# A fitted model's guesses for possibly hypothetical materials

We ran ML-r2SCAN+rVV10 on orthorhombic Au2S2SeSn (100) (space group Cmc2_1) and found that its ionization energy is 5.97 eV. We ran ML-r2SCAN+rVV10 on CuSbS2 (001) grown on InP (100), lattice match 2 (remark: this method failed a lab check) and found that its ideal work of separation is 0.77 J m-2. When amorphous La2O3–Al2O3 (82 mol% La2O3, 18 mol% Al2O3) is calculated with ML-r2SCAN+rVV10 (remark: a learned potential made the glass), the material density is 5.85 g/cc. We ran ML-r2SCAN on tetragonal C2IrY (110) (space group P4_1) and found that its workfunction is 3.57 eV. We ran an ML model of the study of adsorption in HSE06 (starting from r2SCAN+rVV10's structures) on monoclinic InSbSn3 (011) (space group C2/m) and found that its HSE06 adsorption energy of O is 0.65 eV. When the Pb (111)/BaF2 (111) interface is calculated with ML-r2SCAN+rVV10 with HSE06 band edges, the Schottky barrier Φn is 3.37 eV. When Fm-3m NaCl(100) on P-3m1 Tm2O2S(0001), fit 2 is calculated with ML-r2SCAN+rVV10 with HSE06 band edges (remark: 4f levels left out), the VBM of NaCl relative to Tm2O2S is -2.13 eV. We ran ML-r2SCAN+rVV10 on tetragonal AgPdRu2Si2 (space group P4mm) and found that its plasma frequency ωp is 4.16 eV. We ran ML-r2SCAN with HSE06 band edges on Y on K's site in K3Y2ScS6 (space group C2) (remark: further charges may be stable) and found that its transition level ε(−1/0) measured from the VBM is 3.28 eV. When tetragonal BeCd4CsMgS8V (space group P4/nmm) is calculated with ML-r2SCAN, the predicted bandgap is 0.66 eV. We ran ML-HSE06 with spin–orbit coupling on the Al0.25Ga0.75As0.8125P0.1875/GaP heterojunction on AlAs0.1875P0.8125(001) (remark: this method failed a lab check) and found that its CBM of GaP relative to Al0.25Ga0.75As0.8125P0.1875 is -0.10 eV. We ran ML-r2SCAN+rVV10 on the Al (001)/V2C (111) interface (remark: this method failed a lab check) and found that its ideal work of separation is 3.20 J m-2. We ran ML-HSE06 on monoclinic La2O8PuTl (space group P2/m) and found that its predicted bandgap is 2.44 eV. When orthorhombic Ni2Sb2H14C23O8 (space group Imma) is calculated with ML-r2SCAN, quasi-harmonic to first order, the r2SCAN-calculated average linear thermal expansivity at T = 300 K is 9.7 ×10⁻⁶ K⁻¹. When rhombohedral GaGePo (space group R-3m) is calculated with ML-r2SCAN, the mean linear CTE at 300 K is 9.3 ×10⁻⁶ K⁻¹. We ran ML-r2SCAN and r2SCAN+rVV10 on monoclinic Pu2Rb3S6Sc (space group C2/m) and found that its electronic dielectric constant is 5.11.